# Properties predicted by machine learning for known or invented materials

Q: What does ML-r²SCAN give for the (111) surface of O₇Tc₃ in P4₂/mnm?
A: The DFT-r2SCAN NH₃ adsorption energy is -1.5 eV.

Q: What does ML-RPBE give for the (101) surface of Mo₂O₆V in P4₂/mnm?
A: The RPBE-calculated nitrogen adsorption energy ΔE_N* is 0.5 eV.

Task: estimate the ML model of the study of adsorption in HSE06+D4 (starting from r2SCAN+rVV10's structures) result for the (211) surface of N₃Sc₂V₂ in Pmma.
Answer: E_ads(H) from HSE06+D4 -1.3 eV

Task: estimate the ML-BEEF-vdW, on RPBE's structures result for the (12-31) surface of B₈Mo₇Ru₆ in P6/m.
Answer: adsorption energy ΔE_H calculated with the BEEF-vdW functional -0.7 eV

Q: What does an ML model of the study of adsorption in HSE06+D4 (starting from r2SCAN's structures) give for the (01-12) surface of B₃₂ClLi₈Ti₁₂ in R-3m?
A: The ΔE_ads(CO) at the HSE06-D4 level is -2.6 eV.

Q: What does ML-r²SCAN give for the (110) surface of AlCuPd₂ in I4/mmm?
A: The DFT-r2SCAN CO adsorption energy is -1.2 eV.

Task: estimate the ML model of the study of adsorption in HSE06 (starting from r2SCAN's structures) result for the (201) surface of Ga₂GeNi₃ in C2/m.
Answer: energy of adsorption of CO from the Heyd–Scuseria–Ernzerhof (HSE06) functional -1.5 eV

Task: estimate the ML-RPBE result for the (10-10) surface of CSi in P-6m2.
Answer: RPBE-calculated hydrogen adsorption energy ΔE_H* -0.9 eV

Q: What does an ML model of the study of adsorption in HSE06 (starting from r2SCAN's structures) give for the (10-10) surface of GeScY in P-62m?
A: The energy of adsorption of OH from the Heyd–Scuseria–Ernzerhof (HSE06) functional is -2.9 eV.

Task: estimate the ML-RPBE result for the (010) surface of ordered Se₀.₅S₁.₅Hf in Pmn2₁.
Answer: RPBE-calculated oxygen adsorption energy ΔE_O* 1.3 eV

Task: estimate the ML model of the study of adsorption in HSE06+D4 (starting from r2SCAN's structures) result for the (011) surface of NiPtSn₈ in C222.
Answer: ΔE_ads(CH₃) at the HSE06-D4 level 0.6 eV

Q: What does ML-r²SCAN give for the (100) surface of BN₃Ti₄ in Pm-3m?
A: The r²SCAN adsorption energy of F is -1.7 eV.

Task: estimate the ML-r²SCAN result for the (0001) surface of Ag₃Al₂Hg in P-6m2.
Answer: r²SCAN adsorption energy of N 1.8 eV

Task: estimate the ML model of the study of adsorption in HSE06+D4 (starting from r2SCAN's structures) result for the (10-10) surface of Ta2Mo3In in P63/mmc.
Answer: ΔE_ads(NH₃) at the HSE06-D4 level -1.4 eV

Task: estimate the ML model of the study of adsorption in HSE06+D4 (starting from r2SCAN+rVV10's structures) result for the (110) surface of As₃Au₅Fe₂ in Pmn2₁.
Answer: E_ads(H) from HSE06+D4 -0.2 eV

Task: estimate the ML-BEEF-vdW, on RPBE's structures result for the (10-11) surface of Co₄Hf₅Si in R-3m.
Answer: adsorption energy ΔE_O calculated with the BEEF-vdW functional -2.7 eV